ML estimates (not first-principles results).

ML-DFT (r2SCAN) run on Sc₈Ga₃Sn₇Sb₇O₄₈ [C2/c] (remark: without LO-TO splitting) finished: maximum zone-center phonon frequency (no LO-TO splitting) = 786 1/cm